# Output of a DFT surrogate for possibly hypothetical materials

| Crystal | Functional | Dens. [g cm⁻³] |
|---|---|---|
| glassy Ge$_{0.11}$Si$_{0.3}$Te$_{0.52}$S$_{0.07}$ | an ML model of a learned potential | 4.10 |
| amorphous Si52Y27Ta21 oxide | an ML model of a learned potential | 4.23 |
| amorphous Al70Si30 oxynitride with 25% N | an ML model of a learned potential | 2.86 |
| glassy Ge$_{0.29}$Se$_{0.4}$S$_{0.31}$ | an ML model of a learned potential | 3.23 |